Surrogate-model predictions

{"compound": "cubic LaRu2 (100) deposited on cubic Co2MnSi (110)", "method": "estimated r2SCAN+rVV10", "work of separation [J m⁻²]": 3.49}
{"compound": "Fm-3m KF(100) on Pnma SrHfO3(010)", "method": "estimated r2SCAN+rVV10", "work of separation [J m⁻²]": 0.85}
{"compound": "Fm-3m Pt(111) on Pm-3m PrCd(111)", "method": "estimated r2SCAN+rVV10", "work of separation [J m⁻²]": 3.98}
{"compound": "monoclinic ZnV2O6 (001) deposited on cubic HfO2 (111)", "method": "estimated r2SCAN+rVV10", "work of separation [J m⁻²]": 0.94}
{"compound": "orthorhombic V3B4 (001) deposited on cubic CaO (100)", "method": "estimated r2SCAN+rVV10", "remark": "this method failed a lab check: work of separation", "work of separation [J m⁻²]": 0.84}
{"compound": "cubic ScS (100) deposited on orthorhombic BaPd (111)", "method": "estimated r2SCAN+rVV10", "work of separation [J m⁻²]": 0.75}
{"compound": "C49 ZrSi2 (010) deposited on orthorhombic InPO4 (011)", "method": "estimated r2SCAN+rVV10", "remark": "this method failed a lab check: work of separation", "work of separation [J m⁻²]": 2.4}
{"compound": "orthorhombic HfSi2 (001) deposited on A15 Nb3Te (110)", "method": "estimated r2SCAN+rVV10", "work of separation [J m⁻²]": 4.4}
{"compound": "perovskite PrScO3 (001) deposited on cubic CaO (100)", "method": "estimated r2SCAN+rVV10", "work of separation [J m⁻²]": 0.84}
{"compound": "rhombohedral LaAlO3 (01-12) deposited on antiperovskite K3AuO (100)", "method": "estimated r2SCAN+rVV10", "work of separation [J m⁻²]": 0.79}
{"compound": "P6222 TaGe2(0001) on R-3m Bi3Se4(0001)", "method": "estimated r2SCAN+rVV10", "work of separation [J m⁻²]": 1.34}
{"compound": "monoclinic NbAs2 (001) deposited on orthorhombic CaAg (001)", "method": "estimated r2SCAN+rVV10", "work of separation [J m⁻²]": 2.42}